Machine-learning estimates for known or invented materials:

ML-r2SCAN+rVV10 predicts that SiAs (2L) (remark: this method failed a lab check) has a work of separation of 0.257 J/m². ML-r2SCAN+rVV10 gives bilayer In2Se5 (remark: this method failed a lab check) a work of separation of 0.317 J/m². ML-r2SCAN+rVV10 predicts that bilayer ZrTe5 (remark: this method failed a lab check) has a work of separation of 0.270 J/m². ML-r2SCAN+rVV10 gives TiOF₂ (2L) (remark: this method failed a lab check) a work of separation of 0.326 J/m².